Compound	Symmetry	System	Method	Remark	Result
amorphous P-Zr-O-N (cation ratio P:Zr = 83:17, N/(N+O) = 0.32)	-	-	ML-r²SCAN+rVV10	a learned potential made the glass	mass density 3.14 g/cm3
LiGdSeS	R3m, No. 160	-	ML-r2SCAN	without LO-TO splitting	maximum zone-center phonon frequency (no LO-TO splitting) 286 1/cm
Sc2TiBiO6	R3, No. 146	-	ML-r²SCAN+U	without LO-TO splitting	maximum zone-center phonon frequency (no LO-TO splitting) 643 1/cm
AlSi23C23N	Pm, No. 6	-	ML-r2SCAN	-	estimated electronic band gap 2.36 eV
amorphous silicon titanium tellurium oxide (Ti/(Si+Ti+Te) = 0.31, Te/(Si+Ti+Te) = 0.25)	-	-	ML-r²SCAN+rVV10	a learned potential made the glass	formation energy per atom -2.58 eV atom⁻¹
SnSe3	P-421m, No. 113	fluorine incorporated on the selenium sublattice	ML-HSE06	further charges may be stable	charge-state transition level (-/0) referenced to the VBM 0.62 eV
Ba12Hf9W2O36	Cmmm	-	ML-HSE06	-	estimated electronic band gap 4.08 eV
junction between InAs1−xPx (x = 0.4375) and AlxGa1−xSb (x = 0.625), (001) orientation, at the in-plane lattice constant of GaAs0.875Sb0.125	-	-	ML-HSE06 + spin-orbit coupling	this method failed a lab check	conduction band lineup (Al0.625Ga0.375Sb measured from InAs0.5625P0.4375) 0.57 eV
Pnma NiGe(001) on Fm-3m YN(100)	-	-	ML-r²SCAN+rVV10 with HSE06 band edges	this method failed a lab check	Schottky barrier to the conduction band -0.21 eV
CdSe	Fmm2, No. 42	selenium diffusing interstitially, path: the easiest	ML-r²SCAN+rVV10 on a learned potential's paths	-	migration barrier 0.24 eV
amorphous Ge–Se–S (14 at.% Ge, 46 at.% Se and 40 at.% S)	-	-	ML-r²SCAN+rVV10	a learned potential made the glass	Young's modulus E 11.3 GPa
ordered Mg0.2Zn0.8Au	P4/mmm, No. 123	-	ML-r2SCAN	-	ω_p 8.49 eV
Ca2GeO4 (101) on a BaO (100) substrate	-	-	ML-r²SCAN+rVV10	this method failed a lab check	work of separation W_sep 1.06 J m-2
Na2PuO2Cl4	C2/m, No. 12	-	ML-r²SCANh	-	estimated electronic band gap 2.46 eV
Au(001) on GeO2(0001) (quartz structure)	-	-	ML-r²SCAN+rVV10 with HSE06 band edges	-	Schottky barrier to the conduction band 0.61 eV
amorphous LaCaPOx (La:Ca:P = 45:42:13)	-	-	ML-r2SCAN	a learned potential made the glass	dielectric constant κ (static) 18.3